# Properties predicted by machine learning (not simulated directly)

Compound	Symmetry	System	Theory	Result
Ba₂SiS₄	P2₁/m	-	ML-DFT (r2SCAN)	lattice contribution to the thermal conductivity at 300 K (directional average, single isotope per element, r2SCAN + BTE) 1.19 W/(m K)
Ra₂MgPoO₆	Fm3̄m	temp. 300 K	ML-DFT (r2SCAN)	lattice thermal conductivity κl in the absence of isotopic disorder 5.1 W/(m K)